Estimates, from a fitted model

# ML-estimated enthalpy of formation from the elements [eV/atom]; ML-estimated thermal conductivity [W m⁻¹ K⁻¹]; ML-estimated highest phonon frequency [cm⁻¹]; ML-estimated Hill shear modulus [GPa]
cubic HfAg (Pm-3m) is -0.13 41.3 154 57
K8Fe3PdF18 is -2.75 1.62 573 18.2
NMnO2 is -0.98 2.93 1281 19.0
Zr2SrO2 is -2.48 9.4 471 68
Li3MoN3 is -0.70 5.4 944 39.4
Ta0.99Zr0.01C0.93 is -0.74 54 597 218
Ru3Sm is -0.07 11.3 254 42.3
K4Fe2O5 (C2/c) is -1.74 2.58 657 18.1